Surrogate-model predictions for materials that may not exist

At the ML-r²SCAN level, Be₂Pd₃Pr (space group Pnma) shows an energy of formation of -0.66 eV per atom.
At the ML-PBEsol level, BaEr3Ga7Si7 (space group P4/nmm) shows a bulk modulus of 75 GPa.
At the ML-HSE06 + spin-orbit coupling level, the AlₓGa₁₋ₓAs (x = 0.375)–AlₓGa₁₋ₓAs (x = 0.9375) heterointerface, coherently strained to (110)-oriented GaAs (remark: this method failed a lab check) shows a hole barrier from the first layer into the second of 0.33 eV.
According to ML-r²SCAN, a (010)-oriented surface of Au₄Pd₃Sc (space group Immm) has a surface energy of 1.17 J/m².
According to ML-r²SCAN, amorphous tantalum aluminum oxide (Ta₀.₅₆Al₀.₄₄O₂.₀₆) (remark: a learned potential made the glass) has a static dielectric constant of 12.8.
According to ML-r2SCAN+rVV10, In₃BiTe₆ (space group P2₁/c) (remark: without LO-TO splitting) has a top optical phonon of 183 cm⁻¹.
According to ML-HSE06, Na₄KCsSe₂S (space group C2/m) has a predicted band gap of 3.00 eV.
At the ML-r²SCAN level, a MoPt₂Si₃/InGaAs₂(001) Schottky junction shows an interface energy of 0.84 J/m².
At the ML-HSE06 on a learned potential's paths level, Be migration by the interstitial mechanism in BeO (space group F-43m) (charge: 2, path: the easiest) shows a migration barrier of 0.58 eV.
According to ML-r2SCAN+rVV10, C₃H₅LiO₂ (space group P2₁/c) has a mean electron mass of 4.3 electron masses.
At the ML-r2SCAN with HSE06 band edges level, Cl on the O site (ClO) in MoNa₂Te₄O₁₂ (space group C2/c) (remark: further charges may be stable) shows a transition level above valence band (+1/0) of 2.55 eV.
According to ML-evGW0, InAsSe4 (space group I-4) has a predicted band gap of 2.37 eV.
According to ML-r²SCAN, ZnMg₃Se₄ (space group I-42m) has an energy of formation of -1.30 eV per atom.
According to ML-r2SCAN+rVV10 with HSE06 band edges, P on S's site in BS2 (space group P21/c) (remark: further charges may be stable) has a transition level above valence band (+1/0) of 0.48 eV.
According to ML-r²SCAN, an amorphous SiO₂/HfO₂ gate stack with 75% Zr–25% Sr oxide dipole layer (remark: a learned potential made the glass; this method failed a lab check; the HfO2 is largely crystalline) has a threshold shift of -0.417 V.
At the ML-r2SCAN+rVV10 level, C₉H₁₈Pd₅ (space group P2₁) shows a hole mass of 4.0 m_e.
According to ML-r2SCAN+rVV10, trichromium silicide (110) on an aluminum antimonide (110) substrate (remark: this method failed a lab check) has a work of separation of 3.04 J/m².
According to ML-r²SCAN, RhIn₄SmBa₃O₁₂ (space group I4₁/a) (T/K = 300) has an isotopically pure lattice thermal conductivity of 2.16 W/(m K).
At the ML-r2SCAN+rVV10 level, Au₃V (space group Pm-3m) shows a predicted band gap of 0.00 eV.
According to ML-r2SCAN+rVV10, Ag/V site exchange in VAg₃Te₄ (space group P-43m) (charge: 0) has an energy to exchange two nearby atoms of 1.88 eV.
According to ML-r²SCAN, SnPuCsTe₃ (space group P2₁/m) has an electronic permittivity by r2SCAN of 7.60.
At the ML-r²SCAN level, a (01-12)-oriented surface of OsRe₃Ru₂ (space group R-3) shows a surface energy of 3.23 J/m².
At the ML-r2SCAN+rVV10 level, the Cu₃Te₂O₆I₂ homobilayer (remark: this method failed a lab check) shows a work of separation of 0.266 J/m².
According to ML-r²SCAN, the (111) surface of Ba2Rh3IrSb4 (space group P-4m2) has a work function of 3.60 eV.
According to ML-r2SCAN+rVV10, amorphous La-C-H (20 at.% C and 4 at.% H, balance La, mass density 2.531 g cm⁻³) (remark: a learned potential made the glass) has a Young's modulus of 50.4 GPa.
At the ML-r2SCAN, quasi-harmonic to first order level, Ga₅In₂AlAs₈ (space group C2) shows a mean linear thermal expansion at 300 K by r2SCAN of 6.0 10⁻⁶/K.
At the ML-r²SCAN level, largely disordered Zr₃Ca/amorphous alumina, interfacial oxygen 7 nm⁻² (remark: a learned potential made the glass; this method failed a lab check) shows an effective work function of 3.17 eV.
At the ML-r2SCAN+U level, a (01-13)-oriented surface of CuPbO₂ (space group P-3m1) (from the bulk band edges) shows an ionization potential of 5.02 eV.
At the ML model of the study of adsorption in HSE06+D4 (starting from r2SCAN's structures) level, a (010)-oriented surface of Zn₂PdTi (space group Cmcm) shows an adsorption energy of O by HSE06+D4 of -0.66 eV.
At the ML-r2SCAN+rVV10 with HSE06 band edges level, 1L-BiOBr in contact with Ta₂Se (remark: this method failed a lab check) shows an electron barrier of -0.41 eV.
At the ML-r²SCAN level, a (131)-oriented surface of GeTaO₄ (space group Cmcm) shows a surface energy of 0.65 J/m².
At the ML-r2SCAN+rVV10 level, titanium disilicide (001) [Fddd] on a SrMg₂As₂(0001) substrate (remark: this method failed a lab check) shows a work of separation of 1.25 J/m².